Estimates, from a fitted model

# ML-estimated elastic constant c33 [GPa]; ML-estimated enthalpy of formation [eV/atom]; ML-estimated average volume per atom [Å³/atom]
Ti5In2Ga: 184, -0.31, 18.13
Sr0.65Nd1.35CoO4: 237, -2.8, 12.85
FeHg3Br6: 35.2, -0.62, 30.3
Mg3ScGa9: 121, -0.27, 18.18
Sn0.96Cu0.04O2: 415, -2.0, 11.81
Hf0.044Mg0.044Al0.6384In0.2736N: 300, -1.2, 11.97
Sc4Mn2In3Ag3S14: 110, -1.2, 21.2
Zn0.97Be0.03: 91, -0.04, 14.96